Note: every value here is a machine-learned estimate of the named method's result; none was calculated or measured. Some random noise has been added.

For an interface between Ga and SiGe(001) containing As on the Si sublattice (remark: an idealized interface), the segregation energy at the surrogate r2SCAN level of theory is about -1.2 eV.
Surrogate r2SCAN | the Cr3Si (A15)/SiGe(110) heterointerface hosting an extra vanadium atom between lattice sites (remark: an idealized interface) | dopant segregation energy (best interface site relative to the semiconductor interior, negative if the interface is preferred) | -3.4 eV
The surrogate r2SCAN value of the interfacial segregation energy for an interface between Os (hcp) and Si(110) containing P occupying one Si site (remark: an idealized interface) is -0.9 eV.
The surrogate r2SCAN segregation energy (negative when the best interface site is more stable than a site inside the semiconductor) for a substitutional S atom sitting between the amorphous Nb0.9Ti0.1O2.45 film and the SiGe(001) surface (remark: an idealized interface; a learned potential made the glass) is -1.4 eV.
The dopant segregation energy (best interface site relative to the semiconductor interior, negative if the interface is preferred) for As on a host lattice site at the interface of Au (fcc) on Ge(111) (remark: an idealized interface), according to surrogate r2SCAN, is -1.0 eV.
Evaluating the segregation energy (best interface site versus semiconductor bulk, negative values favour pile-up) for the Hf_i defect at the interface that Si(111) forms with YGa2 (remark: an idealized interface) with surrogate r2SCAN gives -1.64 eV.
Within surrogate r2SCAN, the segregation energy for an interface between ZrC and SiGe(001) containing Nb at an interstitial site (remark: an idealized interface) comes to -1.6 eV.
The surrogate r2SCAN number for the segregation energy (energy change on moving the dopant from inside the semiconductor to its most stable interface site) of an interstitial S atom at the buried interface of amorphous HfO2-covered Si3Ge(001) (remark: an idealized interface; a learned potential made the glass) is -1.69 eV.
The surrogate r2SCAN prediction for the best-site segregation energy of the Ti/Si(001) heterointerface hosting Pt at an interstitial site (remark: an idealized interface) is -2.79 eV.
The entry for an interstitial Cl atom at the junction of Al and Si(111) (remark: an idealized interface) records the surrogate r2SCAN bulk-to-interface transfer energy (dopant energy at the best interface site minus that in the semiconductor) as about -3.7 eV.
In surrogate r2SCAN, the interface segregation energy associated with substitutional Al on the Si site at the junction of Ni and Si(001) (remark: an idealized interface) is -1.79 eV.
Turning to a substitutional S atom at the Si(110) face beneath a layer of Hf (remark: an idealized interface), the surrogate r2SCAN segregation energy per dopant atom amounts to about -2.7 eV.
